At the ML-r2SCAN+rVV10 level, amorphous Ca-Ti-B-La-O (cation ratio Ca:Ti:B:La = 49:23:17:11) (remark: a learned potential made the glass) shows a formation energy relative to the pure elements of -3.26 eV per atom.
At the ML-r2SCAN+rVV10 level, amorphous Hf-Si-Al-Zr-O (cation ratio Hf:Si:Al:Zr = 67:15:10:8) (remark: a learned potential made the glass) shows a formation energy relative to the pure elements of -3.55 eV per atom.
According to ML-r2SCAN+rVV10, amorphous IZO (Zn:In = 52:48) (remark: a learned potential made the glass) has a formation energy relative to the pure elements of -1.66 eV per atom.
At the ML-r2SCAN+rVV10 level, amorphous P-Ge (37 at.% Ge, balance P) (remark: a learned potential made the glass) shows a formation energy relative to the pure elements of 0.04 eV per atom.
According to ML-r2SCAN+rVV10, amorphous As-Te (35 at.% Te, balance As) (remark: a learned potential made the glass) has a formation energy relative to the pure elements of 0.13 eV per atom.
According to ML-r2SCAN+rVV10, amorphous Hf-Ti-La-O (cation ratio Hf:Ti:La = 87:8:5) (remark: a learned potential made the glass) has a formation energy relative to the pure elements of -3.71 eV per atom.
According to ML-r2SCAN+rVV10, amorphous Se-Sb-Ge (19 at.% Sb and 10 at.% Ge, balance Se) (remark: a learned potential made the glass) has a formation energy relative to the pure elements of -0.12 eV per atom.
According to ML-r2SCAN+rVV10, amorphous Si-Se-Sb (33 at.% Se and 16 at.% Sb, balance Si) (remark: a learned potential made the glass) has a formation energy relative to the pure elements of -0.06 eV per atom.
At the ML-r2SCAN+rVV10 level, amorphous Zr44La27B18Mo11 oxide (remark: a learned potential made the glass) shows a formation energy relative to the pure elements of -3.35 eV per atom.
According to ML-DFT (r2SCAN), amorphous B-Ni-P-Ti (18 at.% Ni, 17 at.% P and 7 at.% Ti, balance B) (remark: a learned potential made the glass) has a formation energy relative to the pure elements of -0.10 eV per atom.
At the ML-r2SCAN+rVV10 level, amorphous Bi36Ga4Te54Se6 (remark: a learned potential made the glass) shows a formation energy relative to the pure elements of -0.13 eV per atom.
At the ML-r2SCAN+rVV10 level, amorphous As-Te-Se-S (26 at.% Te, 12 at.% Se and 12 at.% S, balance As) (remark: a learned potential made the glass) shows a formation energy relative to the pure elements of 0.06 eV per atom.